Rough figures, taken from calculations and perturbed at random

## cubic Y2O3 [Ia-3], empty Y lattice site as a nearest neighbour of substitutional F on the O site
approximate HSE06 results
remark: the host may rearrange around F_O–v_Y(+1)
energy of the +1/-2 transition above the valence band top: 1.89 eV

## monoclinic HfO2, Y on Hf's site
approximate HSE06 results
remark: the host may rearrange around Y_Hf(+1)
ε(+1/0) referenced to the valence band edge: 0.22 eV